Ba3W2O9 (C2/c) by ML-DFT (r2SCAN) -> electron effective mass m* 2.09 m_0
NH4NiBr3 (P1) by ML-r²SCAN+U+rVV10 -> electron effective mass m* 5.4 m_0
ZrGe5TeAs6Se5O25 (Pmm2) by ML-DFT (r2SCAN) -> electron effective mass m* 1.74 m_0
Ba3InAs3 (Pnma) by ML-r²SCAN+rVV10 -> electron effective mass m* 0.39 m_0
Cs3K2Zn3Bi2Br17 (P2_1/c) by ML-r²SCAN+rVV10 -> electron effective mass m* 1.66 m_0
Ag2GeS3 (Cc) by ML-DFT (r2SCAN) -> electron effective mass m* 0.183 m_0
BaCo(SeO4)2 (R-3) by ML-r²SCAN+U -> electron effective mass m* 0.53 m_0
Ac2La2Ga2P3N3 (Cmc2_1) by ML-r²SCAN+rVV10 -> electron effective mass m* 0.39 m_0
RbAlAs2O7 (P-1) by ML-DFT (r2SCAN) -> electron effective mass m* 0.50 m_0
ScCd2AgTe4 (I-42m) by ML-r²SCAN+rVV10 -> electron effective mass m* 0.68 m_0
SrAgAsO4 (P2_1) by ML-DFT (r2SCAN) -> electron effective mass m* 0.45 m_0
K5AgO2S (P4/mmm) by ML-r²SCAN+rVV10 -> electron effective mass m* 1.17 m_0
BiCl2 (C2/m) by ML-r²SCAN+U+rVV10 -> electron effective mass m* 0.64 m_0
CdGa2Cl8 (C2/m) by ML-r²SCAN+rVV10 -> electron effective mass m* 0.56 m_0
BiMnO4 (Cmcm) by ML-DFT (r2SCAN) -> electron effective mass m* 2.06 m_0
C9H8ClFO3 (P-1) by ML-r²SCAN+rVV10 -> electron effective mass m* 6.2 m_0
NaPO3NH3 (P6_3) by ML-DFT (r2SCAN) -> electron effective mass m* 0.52 m_0
MgFe2Br6 (C2/m) by ML-r²SCAN+U+rVV10 -> electron effective mass m* 7.4 m_0
Li2CeGeSe4 (P2/m) by ML-DFT (r2SCAN) -> electron effective mass m* 20.0 m_0
BaNa4ZnGe2W2O14 (C2/c) by ML-DFT (r2SCAN) -> electron effective mass m* 3.0 m_0
Ag2In2SiS6 (Cc) by ML-DFT (r2SCAN) -> electron effective mass m* 0.262 m_0
Cs7NaGe4O12 (C2/m) by ML-r²SCAN, without spin-orbit coupling, over all directions -> electron effective mass m* 0.42 m_0
AgAuF6 (P312) by ML-DFT (r2SCAN) -> electron effective mass m* 1.08 m_0
LaNbCrO6 (C2) by ML-r²SCAN+U -> electron effective mass m* 10.1 m_0